Estimates, from a fitted model

# ML-estimated lattice constant a [nm]; ML-estimated formation enthalpy [eV/atom]; ML-estimated volume per atom [Å³]; ML-estimated bulk modulus [GPa]
YMn2.64Zn16.14In3.2Pb0.02 (Fd-3m): 1.135 -0.16 16.73 82
Cl1 Cu4 Na4 Pb4 Se28 Si4 (I4/m): 1.001 -0.47 25.5 28.4
Br6 K2 W1 (Fm-3m): 1.030 -1.26 31.2 14.5
Sr11Re4O24 (I41): 0.811 -2.69 14.10 116
Ag2 Mo1 S4 (P-42m): 0.657 -0.35 24.5 17.0
Mn43 W4 Yb6 (P6_3/mcm): 0.766 -0.04 14.47 108
Co1 F1 Ta1 (P6_3/mmc): 0.4420 -1.33 12.58 192
Cr4GaAgS8 (F-43m): 0.996 -0.83 18.20 94
O1 Sm1 Te1 V1 (P4/nmm): 0.4031 -2.09 19.26 76
Ga1 Sr1 V5 (P4/mmm): 0.655 -0.04 17.34 92
Au1 F4 Ga1 (P-42c): 0.5640 -2.05 13.92 46.9
Al1 Br5 Cr2 O7 (P6_3mc): 0.747 -1.42 22.2 16.0
B1.93Si0.07O3.026 (Ia-3): 1.121 -2.69 10.09 64
LiAl0.73Zn0.27 (Fd-3m): 0.701 -0.21 15.77 47.0
Mo1 Nb1 O6 Rb1 (Fd-3m): 1.023 -2.41 15.62 73
P7 Pt9 Sc2 Zn3 (P-6): 0.806 -0.74 15.26 165
Cr3 Ga1 Te2 (P6_3/mmc): 0.5509 -0.27 20.0 58
B1 Ni3 Sm1 (Pm-3m): 0.4139 -0.47 12.74 144
Br6 In2 Te1 (P4/mnc): 0.676 -0.81 32.2 16.9
Nb6Cs2VCl18 (R-3): 0.895 -1.67 24.1 25.2
Ca1.29Dy2.71Bi3 (I-43d): 0.818 -0.98 30.2 54
Ag2 Mo1 O3 (R3c): 0.659 -1.16 13.29 98
Ga1 Lu3 N1 (Pm-3m): 0.4535 -1.08 19.30 109
EuSn0.3Ge0.7P (P4/nmm): 0.5352 -0.94 24.6 47.0
Mo6 Pr1 S12 (I4/m): 0.924 -1.07 18.25 91
Na1 S1 Te1 Y1 (R-3m): 0.4165 -1.82 27.0 39.8
Ge2 Ir2 Sm1 (I4/mmm): 0.4169 -0.82 17.61 155
K1 N1 Na3 O9 P3 (P2_13): 0.901 -2.33 13.42 43.7
Ce1 Cs1 Te2 (R-3m): 0.4771 -1.67 42.3 24.3
Mn1 Ni3 Pd2 (Fd-3m): 0.5009 -0.18 12.91 168
CuCs1.6Ni0.4S4 (Fd-3m): 1.087 -0.75 27.0 23.3
Au6 Ba1 F2 O24 Si3 Y6 (P3): 1.000 -2.49 13.39 135